| Compound | Space group | Functional | low-frequency dielectric constant |
|---|---|---|---|
| SrHfSiO5 | C2/c | ML-r2SCANh | 18.7 |
| HfAl2ZnN4 | Pc, no. 7 | ML-DFT (r2SCAN) | 10.5 |
| TiHf3Sr4O12 | Amm2, no. 38 | ML-DFT (r2SCAN) | 47.0 |
| NiAs2O6 | Cmc2_1, no. 36 | ML-r2SCAN+U, with HSE06's ε∞ | 10.2 |
| LuAlGa2O6 | R-3m, no. 166 | ML-hybrid DFT (HSE06) | 14.2 |
| TiMnGeO5 | C2, no. 5 | ML-r2SCAN+U, with HSE06's ε∞ | 25.4 |
| CaFe2O4 | Pnma | ML-r2SCAN+U and HSE06 | 20.4 |
| La2GeO7C | P-1, no. 2 | ML-DFT (r2SCAN) | 14.0 |